Machine-learning estimates, not calculations

Calculations on tetragonal Hf2Ge(211) deposited on cubic SrMg(100) with surrogate r2SCAN+rVV10 yield a work of separation of 2.1 J/m².
With surrogate r2SCAN+rVV10, we obtain for trigonal CaIr2P2(10-10) deposited on cubic CaO(100) a work of separation of 1.2 J/m².
With surrogate r2SCAN+rVV10, we obtain for P-3m1 PtTe2(0001) on Fm-3m BaTe(100) (remark: this method failed a lab check: work of separation) a work of separation of 0.4 J/m².
With surrogate r2SCAN+rVV10, we obtain for Fm-3m NdTe(100) on P-3m1 ZrS2(0001) (remark: this method failed a lab check: work of separation) a work of separation of 1 J/m².
With surrogate r2SCAN+rVV10, we obtain for hexagonal Dy(10-10) deposited on hexagonal Hf3Al3C5(0001) a work of separation of 2.9 J/m².
Calculations on zircon-type TbAsO4(100) deposited on wurtzite CuI(10-10) with surrogate r2SCAN+rVV10 yield a work of separation of 0.4 J/m².
Calculations on tetragonal WB(001) deposited on cubic Ti2C(100) with surrogate r2SCAN+rVV10 yield a work of separation of 4.8 J/m².
Calculations on cubic Ca(111) deposited on cubic Ir(110) with surrogate r2SCAN+rVV10 yield a work of separation of 3.8 J/m².